Al (110)/CaO (100), coincidence cell 2 by ML-r2SCAN+rVV10 with HSE06 band edges (remark: this method failed a lab check) -> electron barrier height 1.37 eV
amorphous Ge73Al22Ta5 oxide by ML-r²SCAN (remark: a learned potential made the glass) -> energy of formation -2.35 eV per atom
Ge/In0.8125Al0.1875As0.6875Sb0.3125 heterojunction grown on InP(110) by ML-HSE06 + spin-orbit coupling (remark: this method failed a lab check) -> CBM of In0.8125Al0.1875As0.6875Sb0.3125 relative to Ge 0.28 eV
HgSnPF (P4/nmm, #129) by ML-r²SCAN -> formation energy -0.73 eV per atom
RhSn2 on Si(001) by ML-r2SCAN with HSE06 band edges (remark: this method failed a lab check) -> electron barrier height 0.66 eV
NbDy6Ba2KTe3Se10 (P-1, #2), Nb_Ba by ML-r2SCAN+rVV10 with HSE06 band edges (remark: further charges may be stable; 4f levels left out) -> trap level Et − Ev (0/-) 1.25 eV
InBi–Si (111) interface by ML-r2SCAN with HSE06 band edges (remark: this method failed a lab check) -> electron barrier height 0.72 eV
AgAsF7 (Imma, #74) by ML-r²SCAN -> shear modulus G 7.6 GPa
Cd5TeSe4 (I-4, #82) by ML-GW (G₀W₀@HSE06) -> predicted energy gap 1.89 eV
GaScCa2Se5 (Cmc21, #36), (100) facet by ML-r²SCAN -> VBM depth below vacuum 5.47 eV
Sn0.59Hf0.23In0.18O1.91 glass by ML-r2SCAN+rVV10 (remark: a learned potential made the glass) -> material density 7.29 g/cm³
In31NbScSb33 (R3, #146) by ML-HSE06 -> static k value 15.7
AlIn2Ag3O6 (C2/m, #12), (001) facet, from the bulk band edges by ML-r²SCAN -> VBM depth below vacuum 4.30 eV
Cmc21 Rb2S3(110) on P63/mmc BN(0001) by ML-r2SCAN+rVV10 (remark: this method failed a lab check) -> work of separation (WoS) 0.23 J/m^2
Ba4As2Te (I-42d, #122), (001) facet by ML-r2SCAN+rVV10 -> VBM depth below vacuum 3.40 eV
SrCPdO3 (C2/m, #12) by ML-r²SCAN -> electron effective mass m* 0.84 m_0